Estimated by a model fitted to DFT

crystal & space group & system & theory & result \\
\hline
C & Fd-3m & nearest-neighbour pair of Li at an interstitial site and Cr at a site normally held by C & ML-predicted HSE06 & complex binding energy with E_F at the valence band's top -0.81 eV \\
wurtzite GaN & - & Mo_Ga substitution beside carbon on the gallium site & surrogate HSE06 & neutral binding energy 0.87 eV \\
cubic Y2O3 & Ia-3 & complex of Ge in place of one Y atom and Na substituting for Y & ML-HSE06 & binding energy associated with Ge_Y(+1) + Na_Y(-1) → Ge_Y–Na_Y(0) 0.81 eV \\
zincite (ZnO) & - & Ga_Zn-Sn_Zn complex & surrogate HSE06 & binding energy for E_F pinned at the valence band's top -0.85 eV \\
zinc-blende InP & F-43m & P on In's site next to interstitial Li & estimated HSE06 & binding energy, neutral complex from neutral partners 0.46 eV \\
hafnon, HfSiO4 & - & Sr on Si's site next to interstitial C & ML-predicted HSE06 & binding energy (positive if they attract) (Sr_Si(-2) + C_i(+1) → Sr_Si–C_i(-1)) 1.84 eV \\
h-BN & P63/mmc & B on N's site next to Mo on B's site & ML-HSE06 & pair binding energy for a Fermi level at the conduction band's bottom 1.79 eV \\
monoclinic HfO2 & - & complex of a F interstitial and a Na_i interstitial & estimated HSE06 & complex binding energy with E_F at mid-gap 0.67 eV \\
rutile SnO2 & P42/mnm & Lu on the Sn site paired with an extra, interstitial Be atom & ML-HSE06 & pair binding energy at total charge +1 1.28 eV \\
4H-SiC & P63mc & Au_C-Cu_Si pair & surrogate HSE06 & binding energy when E_F lies at mid-gap 2.29 eV \\
bixbyite In2O3 & Ia-3 & manganese substituting for indium next to interstitial cobalt & ML-HSE06 & binding energy of the neutral pair 0.34 eV \\
diamond cubic silicon & Fd$\bar{3}$m & substitutional vanadium complexed with substitutional Ag & surrogate DFT-HSE06 & complex binding energy (Ag$_\text{Si}^{×}$ + vanadium$_\text{Si}^{•}$ → (Ag$_\text{Si}$-vanadium$_\text{Si}$)$^{•}$, positive = bound) 1.01 eV \\
HfZrO4 & Pc & C on O's site next to interstitial Li, an ordered alloy & surrogate HSE06 & E_B (neutral) 2.67 eV \\
alpha-Al2O3 & R-3c & Ga_Al substitutional defect paired with an extra C atom between lattice sites at nearest-neighbour distance & ML-estimated HSE06 & binding energy associated with Ga_Al(0) + C_i(-2) → Ga_Al–C_i(-2) 0.43 eV \\
w-AlN & - & Sb atom occupying an Al site paired with Sc replacing an Al atom & ML-predicted HSE06 & pair binding energy for a Fermi level at the valence band's top 0.02 eV \\
zinc-blende ZnTe & - & Sb occupying one Zn site in the first coordination shell of an extra Be atom between lattice sites & ML-predicted HSE06 & pair binding energy (Sb_Zn(0) + Be_i(+2) → Sb_Zn–Be_i(+2)) 0.34 eV \\
2H-MoS2 & P63/mmc & C_Mo-Re_Mo complex & ML-HSE06 & binding energy (positive if they attract) (between neutral defects) 1.06 eV \\
hexagonal La2O3 & P-3m1 & one Cl atom in an interstitial position in the first coordination shell of the V_La defect & estimated HSE06 & binding energy (positive if they attract) (between neutral defects) 3.5 eV \\
SiGe, ordered as zinc blende (the real alloy is random) & - & Ge-on-Si substitution paired with the N_i defect at nearest-neighbour distance & estimated HSE06 & complex binding energy, Ge_Si(0) + N_i(0) → Ge_Si–N_i(0) 0.21 eV \\
alpha-quartz GeO2 & - & Br on O's site next to Ga on O's site & estimated HSE06 & stabilization energy of the pair in Br_O(+1) + Ga_O(-1) → Br_O–Ga_O(0) 1.34 eV \\
cubic GaP & - & Ag substituting for Ga adjacent to one Be atom in place of a host Ga atom & ML-estimated HSE06 & binding energy of the complex formed via Ag_Ga(0) + Be_Ga(-1) + h⁺ → Ag_Ga–Be_Ga(0) 0.3 eV \\
β-Si3N4 & - & B on Si's site next to Be on Si's site & ML-estimated HSE06 & binding energy (attraction positive) for B_Si(0) + Be_Si(0) + h⁺ → B_Si–Be_Si(+1) 1.1 eV \\
beta-Ga2O3 & - & substitutional La on the Ga sublattice paired with S replacing an O atom & ML-HSE06 & binding energy of the complex formed via La_Ga(0) + S_O(+2) → La_Ga–S_O(+2) 0.25 eV \\
zinc-blende ZnSe & F-43m & Hf_Zn-V_Zn pair & ML-HSE06 & binding energy in the neutral charge state 4.46 eV \\
monoclinic ZrO2 & - & P substituting for O in the first coordination shell of Sc on the Zr sublattice & ML-predicted HSE06 & binding energy for all-neutral constituents 2.62 eV \\
fluorite CaF2 & - & Ta_Ca-V_Ca pair & ML-HSE06 & energy gain upon Ta_Ca(+3) + v_Ca(0) → Ta_Ca–v_Ca(+3) 0.48 eV \\